Surrogate-model predictions

monoclinic HfO2 (P21/c), Ta on Hf's site next to interstitial Cu; surrogate HSE06; complex binding energy, Ta_Hf(0) + Cu_i(-1) → Ta_Hf–Cu_i(-1) 0.52 eV
α-Al2O3, single B atom replacing Al and the Mg-on-Al substitution on neighbouring sites; surrogate HSE06; binding energy (positive if they attract) (B_Al(-2) + Mg_Al(-1) → B_Al–Mg_Al(-3)) -0.5 eV